Learned estimates of DFT results for materials that may not exist (not first-principles results)

When Ca migration by the vacancy mechanism in CaInPTe (R3m) (charge: 2, path: the easiest) is calculated with ML-r²SCAN+rVV10 on a learned potential's paths, the migration energy is 0.78 eV.
We ran ML-r²SCAN on a learned potential's paths on Nb migration by the vacancy mechanism in LiNb2B6 (P6/mmm) (path: the easiest) and found that its migration energy is 4.38 eV.
When Ag hopping between interstitial positions in silver bismuth tungstate (C2/m) (ion charge: 1, path: the easiest) is calculated with ML-HSE06 on a learned potential's paths, the migration energy is 0.93 eV.
When Sc migration by the vacancy mechanism in Sc2C (Pbcn) (path: the easiest) is calculated with ML-r²SCAN on a learned potential's paths, the migration energy is 1.19 eV.